Rough figures, taken from calculations and perturbed at random

When the S interstitial in charge state -2 in Si2N2O (orthorhombic) is calculated with approximate r2SCAN, the migration energy (along [0 0 1]) is 0.57 eV. When H(i)(+1) in AlN (wurtzite) is calculated with approximate r2SCAN, the energy barrier for diffusion (excluding formation) (within the (0 0 1) plane) is 0.99 eV.